Surrogate-model predictions

When Be on Si's site next to Bi on C's site in 4H-SiC (space group P63mc) is calculated with ML-HSE06 (remark: shallow levels aren't counted), the ε(−1/0) − E_v is 1.37 eV.
When the Sc_Al–Zr_Al complex in 2H-AlN is calculated with ML-HSE06 (remark: shallow levels aren't counted), the ε(0/+1) − E_v is 4.26 eV.
We ran ML-predicted HSE06 on the C_i–Mn_i complex in Si-I (remark: shallow levels aren't counted) and found that its ε(−1/0) − E_v is 1.04 eV.
We ran ML-estimated HSE06 on the As_Hf–Ti_Hf complex in Hf1 O2 (space group Pca21) (remark: shallow levels aren't counted) and found that its ε(−5/−4) − E_v is 5.57 eV.
When the Cd_Ga–La_Ga complex in hexagonal GaN is calculated with surrogate HSE06 (remark: shallow levels aren't counted), the ε(0/+1) − E_v is 0.1 eV.
We ran ML-estimated HSE06 on the F_As–Se_As complex in zinc-blende GaAs (space group F-43m) (remark: shallow levels aren't counted) and found that its ε(−1/+1) − E_v is 1.03 eV.
When the Fe_Ti–Mn_Ti complex in rutile (TiO2) is calculated with estimated HSE06 (remark: shallow levels aren't counted), the ε(−3/−2) − E_v is 3.21 eV.
We ran estimated HSE06 on Na on Ga's site next to a vacancy of O in β-Ga2O3 (space group C2/m) (remark: shallow levels aren't counted) and found that its ε(0/+1) − E_v is 0.76 eV.
When the Ga_Mo–V_Mo complex in 2H-MoS2 (space group P63/mmc) is calculated with estimated HSE06 (remark: shallow levels aren't counted), the ε(−3/−2) − E_v is 0.87 eV.
When the Mg_Zn–N_i complex in wurtzite ZnO (space group P63mc) is calculated with ML-HSE06 (remark: shallow levels aren't counted), the ε(−1/0) − E_v is 1.77 eV.
When the Ba_B–Si_B complex in hexagonal BN is calculated with ML-HSE06 (remark: shallow levels aren't counted), the ε(−1/0) − E_v is 4.16 eV.
We ran estimated HSE06 on the W_C–Li_i complex in diamond (C) (remark: shallow levels aren't counted) and found that its ε(−1/0) − E_v is 4.56 eV.
We ran ML-predicted HSE06 on the Al_Ge–Be_i complex in diamond-cubic Ge (remark: shallow levels aren't counted) and found that its ε(−1/+1) − E_v is 0.66 eV.
We ran ML-HSE06 on the Fe_Ga–Nb_Ga complex in zinc-blende GaP (space group F-43m) (remark: shallow levels aren't counted) and found that its ε(−1/0) − E_v is 1.48 eV.
We ran ML-estimated HSE06 on the V_O–Li_i complex in theta-Al2O3 (remark: shallow levels aren't counted) and found that its ε(0/+1) − E_v is 5.39 eV.
We ran ML-HSE06 on the Y_Si–Li_i complex in α-quartz SiO2 (space group P3221) (remark: shallow levels aren't counted) and found that its ε(+1/+2) − E_v is 0.17 eV.
We ran ML-HSE06 on the B_Zr–B_Zr complex in O4 Si1 Zr1 (space group I41/amd) (remark: shallow levels aren't counted) and found that its ε(−1/0) − E_v is 1.66 eV.
When the C_Zn–Cl_Te complex in Te1 Zn1 (space group F-43m) is calculated with estimated HSE06 (remark: shallow levels aren't counted), the ε(−1/+1) − E_v is 1.5 eV.
We ran estimated HSE06 on the Mg_In–Sc_In complex in c-In2O3 (remark: shallow levels aren't counted) and found that its ε(−1/0) − E_v is 0.93 eV.
When Sn on Ga's site next to interstitial N in InGaZnO4 (space group P2/m) (an ordered alloy) is calculated with ML-HSE06 (remark: shallow levels aren't counted), the ε(+1/+2) − E_v is 1.14 eV.
When the I_O–S_O complex in monoclinic ZrO2 is calculated with surrogate HSE06 (remark: shallow levels aren't counted), the ε(+5/+7) − E_v is 0.75 eV.
We ran surrogate HSE06 on the Be_Ge–V_Si complex in zinc-blende Si0.5Ge0.5 (space group F-43m) (chemically ordered alloy) (remark: shallow levels aren't counted) and found that its ε(−1/0) − E_v is 0.32 eV.
When the Ag_Cd–Ti_Cd complex in zinc-blende CdTe is calculated with ML-predicted HSE06 (remark: shallow levels aren't counted), the ε(−1/0) − E_v is 1.14 eV.
We ran surrogate HSE06 on the Fe_La–Ga_O complex in hexagonal La2O3 (space group P-3m1) (remark: shallow levels aren't counted) and found that its ε(+5/+6) − E_v is 0.32 eV.